These calculated values have been blurred a little, so none is exact.

We consider interstitial S in the amorphous film of an a-Ti0.50(Si,Ge)0.50/Si0.5Ge0.5 contact (site 3, 3 Ti, 1 Ge and 3 Si neighbors, sample 10), for which the approximate r²SCAN (VASP, unrelaxed) segregation energy ΔE_seg vs. bulk is 2.61 eV.
For As for Si in plane 1 (site 3, with 4 Ti and 3 Si as neighbours) at a contact of amorphous Ti0.62Si0.38 on Si, sample 2, the segregation energy ΔE_seg vs. bulk at the approximate r²SCAN (VASP, relaxed) level of theory is -0.89 eV.
Checked the approximate HSE06+SOC segregation energy ΔE_seg vs. bulk for Sn for Si in plane 1 (site 1, with 1 Mo and 4 Si as neighbours) at a contact of amorphous Mo0.33Si0.67 on Si, sample 2 and got -0.3 eV.
According to approximate r²SCAN (VASP, relaxed, force limit: 0.01, spin orbit: False), the segregation energy ΔE_seg vs. bulk for the tin impurity occupying silicon site 1 in plane 3, surrounded by 4 Si, at an amorphous Ti0.50Si0.50 contact on silicon (wide sample 7) equals 0.29 eV.
If you need the segregation energy ΔE_seg vs. bulk for a-Ti0.50Si0.50/Si contact sample #4 with Si-site As in the film (site #5, neighbors 7 × Ti, 1 × Si), approximate HSE06+SOC gives -0.9 eV.
